Estimates from a network trained on simulations for possibly hypothetical materials (not calculations)

We ran ML-DFT-r2SCAN on K4CaTe3O12 (P-1) and found that its hole mass is 12.0 m_e.
We ran ML-r2SCAN+rVV10 on Cs2GaH2F5 (P-1) and found that its hole mass is 12.7 m_e.
We ran ML-DFT-r2SCAN on TiAl3SiH3O10 (C2/c) and found that its hole mass is 4.3 m_e.
When BaSr2CaBr8 (Pmmm) is calculated with ML-r2SCAN+rVV10, the hole mass is 1.66 m_e.
We ran ML-r2SCAN+rVV10, without spin-orbit coupling, averaged at 300 K, over all directions on CaDy2O4 (Fd-3m) and found that its mean hole mass is 2.42 mₑ.
We ran ML-DFT-r2SCAN on NH4C2HO4 (P2_1/c) and found that its hole mass is 8.5 m_e.
We ran ML-DFT-r2SCAN on LiThTaSn2OsPd (F-43m) and found that its hole mass is 0.90 m_e.
We ran ML-DFT-r2SCAN on Na2CeF6 (Immm) and found that its hole mass is 4.8 m_e.
We ran ML-r2SCAN+rVV10 on C2H2CuN3 (P-1) and found that its hole mass is 3.8 m_e.
We ran ML-r2SCAN+rVV10 on RbK2P (Fm-3m) and found that its hole mass is 1.67 m_e.
When YMnO4 (I41/amd) is calculated with ML-r2SCAN+U, the hole mass is 4.3 m_e.
When Ba2ZnCu6Si3Se3S9 (P1) is calculated with ML-r2SCAN+rVV10, the hole mass is 1.33 m_e.
When RbSe2 (I-42d) is calculated with ML-r2SCAN+rVV10, the hole mass is 5.1 m_e.
We ran ML-HSE06 with spin-orbit coupling where it matters, averaged at 300 K, over all directions on Ge2Si5As5 (P2/m) (carriers: holes) and found that its mean hole mass in HSE06 is 0.48 mₑ.
We ran ML-DFT-r2SCAN on Ca12Hf5GeO24 (P-1) and found that its hole mass is 6.4 m_e.
We ran ML-r2SCAN+U on BaMn(SeO3)2 (P31m) and found that its hole mass is 7.6 m_e.
We ran ML-DFT-r2SCAN on Rb3Ba21ScAs2O35 (P2_1) and found that its hole mass is 6.2 m_e.
We ran ML-DFT-r2SCAN on RbAuO2 (P2_1/c) and found that its hole mass is 3.5 m_e.
We ran ML-r2SCAN+U on Zn3O4 (Pbcm) and found that its hole mass is 2.01 m_e.
We ran ML-DFT-r2SCAN on La(SO4)(OH) (P2_1/c) and found that its hole mass is 6.0 m_e.
We ran ML-r2SCAN+U on Sr8Ti7SnO24 (I4/mcm) and found that its hole mass is 2.26 m_e.
When MgIn2Se4 (Fd-3m) is calculated with ML-r2SCAN+rVV10, the hole mass is 1.20 m_e.
We ran ML-r2SCAN+rVV10 on Tl2OsBr2Cl4 (C2/m) and found that its hole mass is 3.6 m_e.
We ran ML-r2SCAN+U on SrMo(BO3)2 (R-3) and found that its hole mass is 5.5 m_e.